Ta0.25Nb0.75N0.98, ML-estimated hardness: 23.7 GPa (RT)
At room temperature, KCl0.99Br0.01 has an ML-estimated hardness of 0.091 GPa.
One useful number: TbO6 has an ML-estimated Vickers hardness of 2.80 GPa.
Hint: KH1.96Rb0.04AsO4 has an ML-estimated hardness of 1.18 GPa.
Ti1.65Pt0.35 / ML-estimated Vickers hardness / 4.71 GPa
Slide 4: Cu1.13Pd0.87 at a glance
ML-estimated hardness H: 3.8 GPa
Datasheet — Ni3Te
ML-estimated hardness H ........ 4.1 gigapascals
The ML-estimated hardness exhibited by Yb2Rh is 165 HV.